Estimates, from a fitted model

For each compound: ML-estimated a lattice parameter [Angstrom]; ML-estimated thermal conductivity κ [W/(m K)]; ML-estimated volume per atom [Å³]; ML-estimated Young's modulus [GPa]
DySi3Al9 (space group R32) is 8.05, 25, 18.04, 110
Sr3B7O13F (space group R3c) is 11.34, 2.1, 11.31, 100
CrBa3IO4 (space group P213) is 8.17, 1.3, 21.6, 70
GdPd2As2 (space group I4/mmm) is 4.174, 17, 18.10, 100
Ni7.3Co0.7Al (space group I4/mmm) is 4.246, 55, 11.14, 220
SnMgLiGe (space group F-43m) is 6.57, 10, 21.0, 71
PdY4Sb (space group F-43m) is 9.64, 1.4, 26.8, 74
Nb0.48V0.52C (space group Fm-3m) is 4.152, 37, 10.15, 480
ZrSe12 (space group Fm-3m) is 10.38, 0.78, 27.2, 27
LiFe2As2 (space group I4/mmm) is 3.668, 3.7, 15.25, 66
HoCsF4 (space group I41/a) is 7.37, 1.8, 18.73, 45
Ni4BO (space group P6/mmm) is 5.246, 32, 9.62, 190
CrZnKF6 (space group Fd-3m) is 9.33, 1.9, 13.79, 71
ZnTiCa2N2 (space group P42/mnm) is 4.251, 5.7, 15.80, 160
CuRh2Se1.4Te2.6 (space group P-3m1) is 4.835, 7.0, 21.1, 64
La3DyBa3O9 (space group P63cm) is 7.69, 1.2, 18.33, 120
Re0.56Os0.44 (space group P63/mmc) is 2.851, 53, 14.32, 560
Os4Ni17Yb5Ge6 (space group P4/mmm) is 6.223, 9, 13.94, 160
ErHO0.95S0.05 (space group Fm-3m) is 6.53, 3.2, 12.18, 160
NdB5 (space group P6/mmm) is 4.423, 64, 10.28, 290
KLi3Ge12Sn2S30 (space group P6/mcc) is 9.30, 1.2, 23.8, 38
La4CdS6O (space group P63mc) is 9.40, 1.3, 22.9, 80
Li1.75K0.25VF6 (space group P42/mnm) is 5.360, 2.0, 11.59, 61
V2Al2C (space group P63/mmc) is 3.276, 15, 12.57, 250
SnNiSr (space group P63/mmc) is 5.124, 10, 24.8, 64
Nb3TiC4 (space group I4/mmm) is 4.464, 45, 10.86, 490
Mg2.7Sr0.3N2 (space group Ia-3) is 8.44, 5.5, 12.74, 190
Cs0.9Rb0.1IrF6 (space group R-3) is 8.67, 1.1, 17.41, 21
Au2Ga7Gd3 (space group R-3m) is 5.625, 17, 19.46, 120
LiTi3Si2V6O25 (space group P-31c) is 7.55, 2.6, 13.43, 100
Co2Zn5 (space group P63/mmc) is 5.021, 33, 13.20, 140
CeTeBrO3 (space group P4/nmm) is 5.843, 1.6, 18.71, 67